Approximate values from a learned model (not simulated directly)

formula  space group  case  functional  remark  result
KAl7Si2F30  P-3, #147  pair of F_K and K_F antisite defects, charge: 0  ML-r²SCAN  -  formation energy of a close antisite pair 5.07 eV
largely disordered HfPt/a-Al2O3 gate stack  -  -  ML-r²SCAN  a learned potential made the glass; this method failed a lab check  WF_eff 3.80 eV